# A fitted model's guesses for possibly hypothetical materials

ML-DFT (r2SCAN) gives Hf2PtAu2 (P4/mbm) an interband ε2 (3 eV) of 13.

ML-DFT (r2SCAN) gives Ni2AgSn4 (R-3m) an interband ε2 (3 eV) of 16.